Task: estimate the ML-r2SCAN+rVV10 with HSE06 band edges result for TeO2 (110) (P41212)/KPrTe2 (10-14) (R-3m) (remark: 4f levels left out).
Answer: band offset VBM(TeO2) − VBM(KPrTe2) -2.06 eV